Machine-learning estimates, not calculations

Calculations on the Cmcm TaB(010)/P-6m2 ZrTe(11-20) interface with surrogate r2SCAN+rVV10 yield a work of separation of 3.2 J/m^2. With surrogate r2SCAN+rVV10, we obtain for P6/mmm ThIr5(11-21) on Fm-3m Au(111) a work of separation of 3 J/m^2. With surrogate r2SCAN+rVV10, we obtain for the Pnma SrNbO3(100)/I-42d CuBSe2(101) interface (remark: this method failed a lab check: work of separation) a work of separation of 1.4 J/m^2. With surrogate r2SCAN+rVV10, we obtain for the interface between Sb(0001) and Y-terminated YB2(11−21) (remark: this method has passed no lab check, and failed one on pairs that react) a work of separation of 1.4 J/m^2. Calculations on Pn-3m Cu2O(111) on P-3m1 MgO2H2(0001) with surrogate r2SCAN+rVV10 yield a work of separation of 0.4 J/m^2. With surrogate r2SCAN+rVV10, we obtain for the P6222 TaGe2(10-11)/R-3m PdCoO2(01-12) interface a work of separation of 2.3 J/m^2. With surrogate r2SCAN+rVV10, we obtain for the Imm2 Cu2GeTe3(101)/Fd-3m Bi2Ru2O7(111) interface a work of separation of 1.2 J/m^2. With surrogate r2SCAN+rVV10, we obtain for the Im-3m Fe(110)/F-43m AlAs(110) interface (remark: this method failed a lab check: work of separation) a work of separation of 2.3 J/m^2. With surrogate r2SCAN+rVV10, we obtain for the P6/mmm YCu5(11-21)/P6/mmm ZrB2(10-11) interface a work of separation of 3.3 J/m^2. Calculations on Pnma PdSi(011) on P6/mmm TaB2(10-12) with surrogate r2SCAN+rVV10 yield a work of separation of 3 J/m^2. With surrogate r2SCAN+rVV10, we obtain for the Pm-3m Ni3Si(111)/Pm-3m ScAl3(111) interface a work of separation of 3.5 J/m^2. Calculations on the interface between Y(0001) and Co-terminated CoSi(111) with surrogate r2SCAN+rVV10 (remark: this method has passed no lab check, and failed one on pairs that react) yield a work of separation of 3.6 J/m^2. Calculations on the Pm-3m SrMg(110)/C2/m Hf2Te(100) interface with surrogate r2SCAN+rVV10 yield a work of separation of 1.4 J/m^2. With surrogate r2SCAN+rVV10, we obtain for the interface between AgMg(110) and rock salt-structured TaN(001) (remark: this method has passed no lab check, and failed one on pairs that react) a work of separation of 1.6 J/m^2. Calculations on Au(001) on BeO(10−10) (wurtzite structure) with surrogate r2SCAN+rVV10 (remark: this method failed a lab check: a work of adhesion's change between two substrates) yield a work of separation of 0.6 J/m^2. Calculations on the C2/m TiO(20-1)/P6/mmm YSi2(10-10) interface with surrogate r2SCAN+rVV10 yield a work of separation of 2.5 J/m^2. Calculations on the Pm-3n Nb3Au(100)/Fm-3m PbTe(100) interface with surrogate r2SCAN+rVV10 (remark: this method failed a lab check: work of separation) yield a work of separation of 1.9 J/m^2. Calculations on the Pnma Ir3Si4(100)/I4/mmm TiGa3(001) interface with surrogate r2SCAN+rVV10 yield a work of separation of 3.1 J/m^2. With surrogate r2SCAN+rVV10, we obtain for the I4/mcm Pt3Ge(101)/Pm-3n Mo3Si(110) interface a work of separation of 4.6 J/m^2. With surrogate r2SCAN+rVV10, we obtain for the Pm-3m PaIr3(110)/F-43m YNiSb(110) interface (remark: this method failed a lab check: work of separation) a work of separation of 3.6 J/m^2. Calculations on the interface between Ir(001) and Ta2Si(112) with surrogate r2SCAN+rVV10 (remark: this method has passed no lab check, and failed one on pairs that react) yield a work of separation of 5.6 J/m^2. Calculations on the R-3m Pt2Te3(0001)/Fd-3m ZnAl2S4(110) interface with surrogate r2SCAN+rVV10 (remark: this method failed a lab check: work of separation) yield a work of separation of 0.2 J/m^2. With surrogate r2SCAN+rVV10, we obtain for the P-43m Cu3TaSe4(110)/Pa-3 FeS2(100) interface a work of separation of 0.7 J/m^2. Calculations on the P6/mmm LaGa2(10-12)/Pm-3m BaSnO3(100) interface with surrogate r2SCAN+rVV10 (remark: this method failed a lab check: work of separation) yield a work of separation of 2.7 J/m^2. Calculations on the P63/mmc Zn(0001)/Fm-3m Al(111) interface with surrogate r2SCAN+rVV10 yield a work of separation of 1.4 J/m^2. With surrogate r2SCAN+rVV10, we obtain for the Fm-3m K2O(111)/F-43m AlP(110) interface a work of separation of 0.4 J/m^2. Calculations on Pnma NiGe(101) on Pm-3m TiRu(100) with surrogate r2SCAN+rVV10 yield a work of separation of 4.3 J/m^2. With surrogate r2SCAN+rVV10, we obtain for the R-3m Sr3V2O8(0001)/C2/c SrGa4O7(100) interface a work of separation of 2 J/m^2. Calculations on the Cmc21 WP2(021)/R-3c Ga2O3(10-11) interface with surrogate r2SCAN+rVV10 (remark: this method failed a lab check: work of separation) yield a work of separation of 1.5 J/m^2. With surrogate r2SCAN+rVV10, we obtain for the interface between Sn(100) and Zr-terminated ZrB2(0001) (remark: this method has passed no lab check, and failed one on pairs that react) a work of separation of 3.3 J/m^2. Calculations on the R-3m RbLaO2(0001)/Cmcm InVO4(010) interface with surrogate r2SCAN+rVV10 yield a work of separation of 0.6 J/m^2. Calculations on Pm-3n V3Sb(111) on P63/mmc Mo2GaC(0001) with surrogate r2SCAN+rVV10 yield a work of separation of 4.8 J/m^2.